# A fitted model's guesses for possibly hypothetical materials (not first-principles results)

| compound | space group | method | electronic density of states at the Fermi level N(E_F) [per eV per atom] |
|---|---|---|---|
| Mg4Ti4Nb12C3N16 | P2/m, monoclinic | ML-DFT-r2SCAN | 0.279 |